Estimates, from a fitted model

# ML-estimated energy gap [eV]; ML-estimated fusion temperature [K]; ML-estimated thermal conductivity k [W/(m K)]; ML-estimated Youngs modulus [GPa]; ML-estimated volume modulus [GPa]
YZn2Te7GaFe2, 0.68 1200 1.38 52 40.1
Ga1.95Cu0.06Se2.94, 2.02 1300 2.26 58 45.2
SbGaSe3, 1.62 910 0.98 36.4 27.0
Na4CrP2O10, 2.70 1000 2.12 61 51
LaAlSeS4, 2.42 1200 1.01 53 36.0
AlSnAsSe, 1.01 1100 4.66 51 36.5
Ba0.94Eu0.06CuTeF, 2.09 1400 1.28 52 48.1
AsAg2S3, 1.85 730 0.279 33.6 36.9
In0.7Ga0.3Sb, 0.27 820 6.1 61 49.5
CoAgSnAsO5, 2.40 1200 1.57 95 91
SrGe6N8, 2.83 1700 6.9 183 124
Ti6GaCo3AsO18, 2.26 1500 2.23 178 160
NaPr4AsH2O10, 4.55 1500 1.32 111 97
Ba2ErTm2SbS9, 2.18 1500 0.71 72 56
KSc0.94Lu0.06S2, 3.22 1800 3.45 83 54
Zn0.1Ga0.9Sb0.9Te0.1, 0.77 950 5.8 76 56
Ba2As0.81Bi1.19Se5, 1.09 1200 0.468 50 37.8
Sr2CaMoO5.9Te0.1, 2.41 2200 2.27 144 117
Sm4InSbS9, 2.05 1500 0.67 75 62
Sc2SI2O11, 4.59 1100 1.46 63 43.7
InGeAgTe4 [I-4], 0.83 860 0.86 38.1 27.6
Mo0.9W17.1O49, 2.40 1700 6.9 206 136
Y0.67S1.76Se0.24, 2.06 1400 2.60 79 62
Sr0.85Ba0.15HgSiS4, 3.21 1200 0.61 50.0 42.0
RbY2AgS4, 2.43 1600 1.55 71 56
TeMo3Se6.8O0.2I6, 1.03 690 0.75 22.0 15.9
La2O5, 3.55 1900 2.54 136 124
CdBi2Te4, 0.30 910 0.87 44.8 35.8
Rb2MgGe3Se8, 2.15 870 0.68 27.8 19.7
Al0.4Sc0.6As0.56P0.44, 0.83 1700 4.31 117 81
Ba0.3Pb0.7S, 1.73 1300 0.73 58 42.0
Gd2Te2Se, 0.98 1700 1.19 63 49.2